Estimates for ideal, clean interfaces

ML-predicted r2SCAN+rVV10 predicts that a Pm-3n W (110)/R32 Ni$_{3}$Se$_{2}$ (01-12) stack has a work of interfacial separation of 3.68 J/m2. ML-predicted r2SCAN+rVV10 predicts that a P2$_{1}$/c MoO$_{2}$ (10-1)/Pnma YScO$_{3}$ (110) stack (remark: this method failed a lab check: work of separation) has a work of interfacial separation of 2.01 J/m2. ML-predicted r2SCAN+rVV10 gives a Cmcm LaRh (111)/Fdd2 Y$_{3}$Ge$_{5}$ (001) stack a work of interfacial separation of 2.19 J/m2. ML-predicted r2SCAN+rVV10 gives a R-3m PtCoO$_{2}$ (0001)/I4/mcm Mo$_{5}$Si$_{3}$ (100) stack a work of interfacial separation of 6.1 J/m2. ML-predicted r2SCAN+rVV10 gives Au (111) on top of thortveitite-type Y$_{2}$Si$_{2}$O$_{7}$ (111) (remark: this method failed a lab check: a work of adhesion's change between two substrates) a work of separation (WoS) of 0.65 J/m2. ML-predicted r2SCAN+rVV10 predicts that an I-42d ZnSnSb$_{2}$ (100)/F-43m CdTe (100) stack has a work of interfacial separation of 0.92 J/m2. ML-predicted r2SCAN+rVV10 predicts that Cu$_{3}$Au (111) on top of MnP-type PdSi (011) (remark: this method has passed no lab check, and failed one on pairs that react) has a work of separation (WoS) of 2.66 J/m2. ML-predicted r2SCAN+rVV10 gives a Pm-3m TbHg (110)/Pm-3n Nb$_{3}$Pt (110) stack a work of interfacial separation of 3.3 J/m2. ML-predicted r2SCAN+rVV10 predicts that a Fm-3m Ca (100)/Pm-3m HfRu (111) stack has a work of interfacial separation of 2.72 J/m2. ML-predicted r2SCAN+rVV10 gives Al (111) on top of TiSi$_{2}$ (001) (C54 type) (remark: this method has passed no lab check, and failed one on pairs that react) a work of separation (WoS) of 2.4 J/m2. ML-predicted r2SCAN+rVV10 predicts that a Pm-3m BaNbO$_{3}$ (111)/Fm-3m BaF$_{2}$ (111) stack (remark: this method failed a lab check: work of separation) has a work of interfacial separation of 0.68 J/m2. ML-predicted r2SCAN+rVV10 predicts that Pnma HfSi(001) on Pm-3m YbHg(110) has a work of interfacial separation of 2.04 J/m2. ML-predicted r2SCAN+rVV10 predicts that a P6$_{3}$/mmc TaS$_{2}$ (0001)/Fd-3m Mg$_{2}$GeO$_{4}$ (111) stack (remark: this method failed a lab check: work of separation) has a work of interfacial separation of 0.71 J/m2. ML-predicted r2SCAN+rVV10 gives a Pm-3m ScAl$_{3}$ (100)/Pm-3m Cu$_{3}$Au (100) stack a work of interfacial separation of 3.39 J/m2. ML-predicted r2SCAN+rVV10 gives a Fm-3m Ag (111)/F-43m CuI (100) stack (remark: this method failed a lab check: work of separation) a work of interfacial separation of 0.65 J/m2. ML-predicted r2SCAN+rVV10 gives a Fd-3m C (110)/I4/mmm Ba$_{2}$ZrO$_{4}$ (110) stack a work of interfacial separation of 1.49 J/m2.